Neither calculated nor measured, every value below is a machine-learned model's estimate of what the named method would find. Some random noise has been added.

For the binding energy Eb (positive means attraction) for neutral defects of V_Zn–W_In in IGZO (InGaZnO₄) (P2/m, ordered arrangement of the alloy atoms), ML-HSE yields 2.4 eV.
Property: binding energy of the complex (neutral pair from neutral constituents, positive = bound); system: Zr on In's site next to interstitial Mo in zinc-blende InP (F-43m); ML-HSE value: 1.3 eV.
At the ML-HSE level, the binding energy for neutral pair from neutral constituents (isolated defects minus complex) for the B(Ca)-C(Ca) associate in cubic CaF2 is 1.8 eV.
When the Cl interstitial neighboring a Zr substitutional on Be in wurtzite beryllium monoxide (P6₃mc) is treated with ML-HSE, the pairing energy (neutral pair from neutral constituents, energy cost of separating the pair) is 5.52 eV.
In the ML-HSE description of a pair made of W at an interstitial site and Pt at an interstitial site in calcium difluoride (No. 225), the binding energy (positive if they attract) (between neutral defects) is 2.1 eV.
Evaluating the binding energy (positive if they attract) (between neutral defects) for vanadium on Sc's site next to interstitial Ag in cubic Sc2O3 (Ia-3) with ML-HSE gives 0.93 eV.
Using ML-HSE, we find that the binding energy (> 0 is attractive) for neutral defects for a nearest-neighbor N(i)–Sc(i) pair in tetragonal SrTiO3 (I4/mcm) is about 3.9 eV.
ML-HSE puts the binding energy (positive if they attract) (between neutral defects) for P(O)-Hᵢ in α-quartz germanium(IV) oxide (P3₁21) at 2.4 eV.
For the binding energy (positive if they attract) (between neutral defects) of the Ag_Ca–P_F center in cubic calcium fluoride (CaF2) (Fm-3m, No. 225), ML-HSE yields 3.4 eV.
In the case of tungsten-site phosphorus next to a sulfur vacancy in tungstenite (tungsten disulfide) (P6_3/mmc), the binding energy (neutral pair from neutral constituents, > 0 is attractive) from ML-HSE is about 1.79 eV.
The short answer is that the ML-HSE binding energy (positive if they attract) (between neutral defects) for Mn_{Hf}-P_{O} in ordered Hf0.5Zr0.5O2 (#7, an ordered alloy) is 3.27 eV.
System: substitutional Mn on the Cu site complexed with a Cu interstitial (Mn_Cu–Cuᵢ) in cuprite copper(I) oxide; functional: ML-HSE; E_bind (neutral defects, positive if bound): 0.9 eV.
